{"formula": "Li2MgSnS4", "sg": "Pc", "case": "neutral S vacancy, S-rich", "xc": "ML-r²SCAN+rVV10", "defect formation energy [eV]": 2.17}
{"formula": "Ni3Sc", "sg": "Cmce, No. 64", "case": "neutral Ni vacancy, Ni-rich conditions", "xc": "ML-DFT-r2SCAN", "defect formation energy [eV]": 1.24}
{"formula": "C22H13IO2", "sg": "P-1, No. 2", "case": "neutral O vacancy, O-rich conditions", "xc": "ML-r²SCAN+rVV10", "defect formation energy [eV]": 3.14}
{"formula": "Hf2Sc6Zr", "sg": "Pm, No. 6", "case": "neutral Hf vacancy, Hf-rich conditions", "xc": "ML-DFT-r2SCAN", "defect formation energy [eV]": 2.28}
{"formula": "BiSe3Y", "sg": "R3m, No. 160", "case": "neutral Se vacancy, Se-rich conditions", "xc": "ML-HSE06+D3", "defect formation energy [eV]": 2.40}
{"formula": "AgInMg2", "sg": "Pmm2, No. 25", "case": "neutral In vacancy, In-rich conditions", "xc": "ML-DFT-r2SCAN", "defect formation energy [eV]": 0.52}
{"formula": "CuNiRb2S4", "sg": "Fddd, No. 70", "case": "neutral S vacancy, S-rich conditions", "xc": "ML-r²SCAN+rVV10", "defect formation energy [eV]": 1.10}
{"formula": "GeO6Zr2", "sg": "I4_1/a, No. 88", "case": "neutral O vacancy, O-rich conditions", "xc": "ML-DFT-r2SCAN", "defect formation energy [eV]": 4.28}